Estimated by a model fitted to DFT

## zinc-blende SiGe, P_Ge-Na_i pair, an ordered alloy
ML-predicted HSE06 results
equilibrium binding energy at mid-gap: -0.41 eV

## α-quartz SiO2, Ag_Si-C_O complex
surrogate HSE06 results
fixed-charge binding energy (q = +1): 7.93 eV

## α-Al2O3, C_O-Te_O complex
surrogate HSE06 results
neutral complex dissociation energy: 1.85 eV

## β-Ga2O3, 1NN complex of the Ba-on-Ga substitution with one F atom in an interstitial position
ML-predicted HSE06 results
binding energy at E_F = mid-gap: 0.48 eV

## cubic gallium(III) phosphide, substitutional S impurity at the P site complexed with a vanadium interstitial defect
surrogate HSE06 results
binding energy Eb ((S_P-vanadiumᵢ)⁰ formed from S_P⁺ + vanadiumᵢ⁰ + e⁻, isolated defects minus complex): 0.49 eV

## zinc-blende InP, C_In-Se_P complex
ML-estimated HSE06 results
binding energy (positive if they attract) (C_In(-1) + Se_P(+1) → C_In–Se_P(0)): 1.1 eV

## diamond, In occupying one C site and substitutional Ge on the C site on neighbouring sites
ML-predicted HSE06 results
pair binding energy (Ge_C(0) + In_C(0) → Ge_C–In_C(0)): -1.05 eV

## HfSiO4 in I41/amd, Nb substituting for Si paired with a Hf vacancy
ML-predicted HSE06 results
binding energy of the neutral pair: 4.23 eV

## hexagonal GeO2, Y_Ge-Cu_i pair
surrogate HSE06 results
neutral binding energy: 4.63 eV

## anatase TiO2, Mg on Ti's site next to P on O's site
estimated HSE06 results
binding energy with pair and constituents neutral: 3.94 eV

## monoclinic ZrO2, W at a site normally held by Zr and C at an interstitial site on neighbouring sites
surrogate HSE06 results
complex binding energy, W_Zr(+2) + C_i(+2) → W_Zr–C_i(+4): 0.18 eV

## bixbyite In2O3, Ag on In's site next to Ga on In's site
estimated HSE06 results
binding energy for all-neutral constituents: 0.23 eV

## diamond-cubic Ge in Fd-3m, B occupying one Ge site and the Cl_i defect side by side
ML-predicted HSE06 results
binding energy of the 0 complex: 0.67 eV

## wurtzite GaN, Y_Ga-H_i pair
estimated HSE06 results
binding energy of the complex formed via Y_Ga(0) + H_i(-1) → Y_Ga–H_i(-1): 0.55 eV

## sinoite (Si2N2O), C_O-Ni_i pair
estimated HSE06 results
binding energy of the complex formed via C_O(0) + Ni_i(+1) → C_O–Ni_i(+1): 1.24 eV

## 4H-SiC in P63mc, Ni interstitial beside Al substituting for Si
ML-HSE06 results
charge-conserving binding energy for Al_Si(-1) + Ni_i(+2) → Al_Si–Ni_i(+1): 1.36 eV

## hexagonal La2O3, Ti on La's site next to interstitial H
surrogate HSE06 results
binding energy (positive if they attract) (Ti_La(-1) + H_i(-1) → Ti_La–H_i(-2)): 0.1 eV

## molybdenite (MoS2) in P63/mmc, interstitial Cu next to interstitial Li
surrogate HSE06 results
binding energy for all-neutral constituents: 0.72 eV

## cubic Y2O3 in Ia-3, O vacancy beside Ga in place of one Y atom
ML-HSE06 results
binding energy with the Fermi level at the conduction band's bottom: 0.98 eV

## rock-salt MgO, interstitial N beside interstitial Cu
surrogate HSE06 results
binding energy (positive if they attract) (Cu_i(+1) + N_i(-1) → Cu_i–N_i(0)): 1.14 eV

## HfO2 in Pca21, V_Hf defect in the first coordination shell of the Al_Hf substitutional defect
surrogate HSE06 results
binding energy with pair and constituents neutral: 1.16 eV

## bulk 2H-WS2, phosphorus on the tungsten site beside germanium substituting for tungsten
ML-HSE06 results
binding energy (attraction positive) for Ge_W(0) + P_W(-1) → Ge_W–P_W(-1): 0.14 eV

## wurtzite ZnO, complex of Al on the Zn site and Ge on the Zn site
ML-estimated HSE06 results
complex binding energy for total charge +2: -0.58 eV

## InGaZnO4 in P2/m, nearest-neighbor pair of silicon substituting for zinc and magnesium in place of one zinc atom, an ordered alloy
estimated HSE06 results
binding energy (positive if they attract) (Mg_Zn(0) + Si_Zn(+2) → Mg_Zn–Si_Zn(+2)): 0.04 eV

## cubic GaSb, O substituting for Sb and a single Cu interstitial on neighbouring sites
ML-HSE06 results
binding energy of the pair in charge state 0: 0.74 eV

## wurtzite AlN in P63mc, 1NN complex of the Ba-on-Al substitution with substitutional Ti on the Al site
ML-predicted HSE06 results
binding energy (attraction positive) for Ba_Al(-1) + Ti_Al(-1) → Ba_Al–Ti_Al(-2): -0.26 eV

## cubic Sc2O3, F_O-N_i pair
estimated HSE06 results
binding energy (positive if they attract) (F_O(+1) + N_i(-1) → F_O–N_i(0)): 0.71 eV

## cubic BAs in F-43m, Ag_B-Ca_B pair
surrogate HSE06 results
binding energy of the complex formed via Ag_B(-2) + Ca_B(-1) → Ag_B–Ca_B(-3): -0.58 eV

## wurtzite BeO in P63mc, first-neighbour pair formed by a single O vacancy and substitutional C on the O site
ML-estimated HSE06 results
binding energy (positive if they attract) (C_O(0) + v_O(+2) → C_O–v_O(+2)): 0.78 eV

## rutile SnO2, Hf on Sn's site next to Ta on Sn's site
estimated HSE06 results
binding energy evaluated at the valence band's top: 0.02 eV